Rough figures, taken from calculations and perturbed at random.

For B in Rh at 700 K, we find the approximate DFT-r2SCAN segregation free energy at grain boundaries (ΔF_seg) to be about -1.1 eV.
For the NbN–ZnO(000-1) interface (remark: this method failed its lab check), the approximate r2SCAN with HSE06 band edges n-type barrier height is about 0.07 eV.
The approximate DFT-HSE06 data give the 3D migration barrier for interstitial Ar (Ar(i)) diffusion in zinc-blende ZnTe (q=0) as 0.74 eV.
The approximate DFT-r2SCAN data give the upper bound on the 3D migration barrier for interstitial Br (Br(i)) diffusion in ordered crystalline InGaZnO4 (q=+1) as about 2.8 eV.
The approximate DFT-HSE06 energy of segregation from the germanium interior to the interface for Na_i at the GaAs/Ge(110) heterointerface (1.46 x 10^14 cm^-2) is -0.1 eV.
Entry for vacancy-mediated Zn diffusion on the Nb sublattice in bcc Nb: approximate DFT-r2SCAN diffusivity activation energy EA = about 2.5 eV.
At the approximate DFT-r2SCAN level, the metastable (+5/+4) defect level above the top of the valence band for a Cl atom occupying an O lattice site complexed with a S atom occupying an O lattice site in beta-Ga2O3 (C2/m) (remark: Cl_O–S_O(+5) may not be converged) is 0.0 eV.
Estimated impurity energy in bulk germanium relative to bulk silicon for interstitial Li at the Ge/Si(001) interface (1.69 x 10^14 cm^-2) (approximate DFT-HSE06): 0.1 eV.
What does approximate DFT-HSE06 give for the association energy (neutral pair from neutral constituents, > 0 is attractive) of a Hf atom occupying an Y lattice site complexed with a Zr atom occupying an Y lattice site in bixbyite Y2O3? about 0.6 eV.
The entry for titanium containing dissolved cadmium at 900 kelvin records the approximate DFT-r2SCAN lowest site segregation energy ΔE_seg as about -0.2 eV.
The approximate dielectric-dependent hybrid + SOC data give the valence band offset ΔEv (positive if lower in the second layer) for Ba0.5Sr0.5HfO3/PbSnO3 grown on PbSnO3(001) as about -0.96 eV.
The unrelaxed work of adhesion for MnW/a-HfO2 (remark: a learned potential made the glass), according to approximate DFT-r2SCAN, is about 3.11 J/m2.
